# Values estimated by a neural network for known or invented materials

Task: estimate the ML-r²SCAN result for Ni2B10H10 (space group P6422).
Answer: largest harvesting figure 0.3 GPa

Q: What does ML-r2SCAN and HSE06 give for Er5Sc3O12 (space group I212121, #24)?
A: The largest harvesting figure is 0.0 GPa.